Surrogate-model predictions

When F-43m AlSb(111)B on C2/m Ga4GeO8(20-1) is calculated with ML-predicted r2SCAN+rVV10, the work of separation is 0.8 J m⁻².
We ran ML-predicted r2SCAN+rVV10 on β-ZrMo2O8(20-1)/trigonal HfSe2(0001) and found that its work of separation is 0.2 J m⁻².
When rhombohedral Sb2TeSe2(0001)/hexagonal MoTe2(0001) is calculated with ML-predicted r2SCAN+rVV10, the work of separation is 0.3 J m⁻².
When cubic Fe4N(110)/cubic LaAlO3(110) is calculated with ML-predicted r2SCAN+rVV10 (remark: this method failed a lab check: work of separation), the work of separation is 2.2 J m⁻².